Estimates from a network trained on simulations for materials that may not exist (not simulated directly)

With ML-r2SCAN+rVV10, we obtain for Rb$_2$GeS$_3$ (C2/m) a static dielectric constant κ of 6.7.
With ML-DFT (r2SCAN), we obtain for Ta6Zn6Re4Si5N10O24 (P-1) (at 300 K) a lattice contribution to thermal conductivity in the isotopically pure limit of 8.5 W/(m·K).
Calculations on C8H20Cl2O4 (P21/c) with ML-r2SCAN+rVV10 yield a hole effective mass m$_p$* of 10.0 mₑ.
With ML-DFT (r2SCAN), we obtain for Hf$_2$PtSb$_3$ (I4/mmm) a ρ(300 K) of 40.0 micro-ohm cm.
With ML-DFT (r2SCAN), we obtain for AcLa$_3$Pd$_{14}$ (I4cm) a plasma frequency of 2.76 eV.
With ML-DFT (PBEsol), we obtain for Sr$_4$Al$_6$O$_{13}$ (I-43m) an estimated VBM–CBM gap of 3.18 eV.
Calculations on Zr$_3$Bi (P4$_2$/n) with ML-r2SCAN+rVV10 yield an estimated VBM–CBM gap of 0.00 eV.
Calculations on Cu$_9$Ag$_3$B$_6$P$_{25}$ (R3c) with ML-DFT (r2SCAN) yield an ion-clamped dielectric constant (r²SCAN) of 13.8.
Calculations on Ca$_2$V$_2$W$_3$Sn (P4mm) with ML-DFT (r2SCAN) yield an estimated VBM–CBM gap of 0.00 eV.
Calculations on the Al$_3$Sc(111)–TiO2-terminated BaTiO$_3$(001) interface with ML-r2SCAN+rVV10 with HSE06 band edges yield an electron injection barrier of -0.09 eV.
With ML-r2SCAN+rVV10 with HSE06 band edges, we obtain for P-4m2 CdZnTe2(100) [zincblende (110)] on Pnna BiNbO4(010) a valence band offset E$_v$(film) − E$_v$(substrate) of 1.90 eV.
With ML-hybrid DFT (HSE06), we obtain for Zr at the Lu position in lutetium vanadate (I4$_1$/amd) (remark: further charges may be stable) an ε(0/+) − E$_v$ of 3.67 eV.
With ML-r2SCAN+rVV10 with HSE06 band edges, we obtain for Ta(110) on Li3PO4(110) (lithiophosphate structure) an electron injection barrier of 3.61 eV.
Calculations on Ca$_4$Al$_6$O$_{12}$Se (P-42m) with ML-DFT (r2SCAN) yield an average lattice thermal conductivity κ$_L$ at 300 K without isotope scattering (Boltzmann transport equation, r2SCAN) of 2.81 W/(m·K).
Calculations on CaTiAu2Sn2 (I-42d) with ML-DFT (r2SCAN) yield a shear modulus G of 41.7 GPa.
Calculations on ZnB2O4 (I-4) with ML-r2SCAN+rVV10 yield a shear modulus G of 109 GPa.